Surrogate-model predictions

{"compound": "ScGe2(010) on TiO2(112) (I4_1/amd)", "method": "surrogate r2SCAN+rVV10", "remark": "this method failed a lab check: work of separation", "interface separation energy [J/m^2]": 2}
{"compound": "CoSn2(110) on NdTe(100)", "method": "surrogate r2SCAN+rVV10", "interface separation energy [J/m^2]": 1.4}
{"compound": "ScPt3(110) on ZnAl2O4(100)", "method": "surrogate r2SCAN+rVV10", "remark": "this method failed a lab check: work of separation", "interface separation energy [J/m^2]": 2.6}
{"compound": "Li(110) deposited on SrVO3(110)", "method": "surrogate r2SCAN+rVV10", "remark": "this method has passed no lab check, and failed one on pairs that react", "work of interfacial separation per unit area [J/m^2]": 1.8}
{"compound": "TaNi3(100) on LaH2(110)", "method": "surrogate r2SCAN+rVV10", "interface separation energy [J/m^2]": 1.9}
{"compound": "TaS3(10-2) on Ta4N5(001)", "method": "surrogate r2SCAN+rVV10", "interface separation energy [J/m^2]": 0.9}
{"compound": "HfSi(001) on Ta(100)", "method": "surrogate r2SCAN+rVV10", "interface separation energy [J/m^2]": 4}
{"compound": "LiPd(10-11) on RuGa2(010)", "method": "surrogate r2SCAN+rVV10", "remark": "this method failed a lab check: work of separation", "interface separation energy [J/m^2]": 2.6}
{"compound": "PtCoO2(0001) on SnS2(0001)", "method": "surrogate r2SCAN+rVV10", "remark": "this method failed a lab check: work of separation", "interface separation energy [J/m^2]": 2.8}
{"compound": "Sc(0001) deposited on Al-terminated Ti3AlC2(0001)", "method": "surrogate r2SCAN+rVV10", "remark": "this method has passed no lab check, and failed one on pairs that react", "work of interfacial separation per unit area [J/m^2]": 3.1}
{"compound": "ZrTe(10-10) on Ti2O3(11-20)", "method": "surrogate r2SCAN+rVV10", "interface separation energy [J/m^2]": 0.4}
{"compound": "SrNb4O6(001) on PbS(100)", "method": "surrogate r2SCAN+rVV10", "remark": "this method failed a lab check: work of separation", "interface separation energy [J/m^2]": 1.2}
{"compound": "Ce(001) deposited on Ta-terminated TaB2(0001)", "method": "surrogate r2SCAN+rVV10", "remark": "this method has passed no lab check, and failed one on pairs that react", "work of interfacial separation per unit area [J/m^2]": 3.5}
{"compound": "F-43m InAs(100) on Ibam SiSe2(010)", "method": "surrogate r2SCAN+rVV10", "interface separation energy [J/m^2]": 0.4}
{"compound": "RbTmS2(0001) on Mg2Si(111)", "method": "surrogate r2SCAN+rVV10", "interface separation energy [J/m^2]": 0.2}
{"compound": "Sr2Ru3O10(10-1) on hexagonal NbN(10-10)", "method": "surrogate r2SCAN+rVV10", "interface separation energy [J/m^2]": 1.6}
{"compound": "Pm-3m HoRh(110) on I-42d CuInS2(110)", "method": "surrogate r2SCAN+rVV10", "remark": "this method failed a lab check: work of separation", "interface separation energy [J/m^2]": 2}
{"compound": "AgMg(110) deposited on ThO2(111)", "method": "surrogate r2SCAN+rVV10", "remark": "this method failed a lab check: a work of adhesion's change between two substrates", "work of interfacial separation per unit area [J/m^2]": 0.8}
{"compound": "Be(0001) deposited on NiGe(111)", "method": "surrogate r2SCAN+rVV10", "remark": "this method has passed no lab check, and failed one on pairs that react", "work of interfacial separation per unit area [J/m^2]": 2.3}
{"compound": "R-3m As(0001) on I4/mmm Tb2O2Te(101)", "method": "surrogate r2SCAN+rVV10", "remark": "this method failed a lab check: work of separation", "interface separation energy [J/m^2]": 0.5}
{"compound": "Al(100) on TaO2(101)", "method": "surrogate r2SCAN+rVV10", "interface separation energy [J/m^2]": 1.8}
{"compound": "RbSmS2(10-11) on RbSmSe2(10-11)", "method": "surrogate r2SCAN+rVV10", "interface separation energy [J/m^2]": 0.9}
{"compound": "Bi4Se3(0001) on AlSb(111)B", "method": "surrogate r2SCAN+rVV10", "remark": "this method failed a lab check: work of separation", "interface separation energy [J/m^2]": 0.5}
{"compound": "Zr(0001) on VN(100)", "method": "surrogate r2SCAN+rVV10", "interface separation energy [J/m^2]": 3.6}